Estimated by a model fitted to DFT

TbAs (100) on top of PdSi (101) was studied in ML-r2SCAN+rVV10, where its work of separation equals 1.5 J/m².
Within ML-r2SCAN+rVV10, Pt (110) on top of Pt3Ge (112) is found to have a work of separation of 4.2 J/m².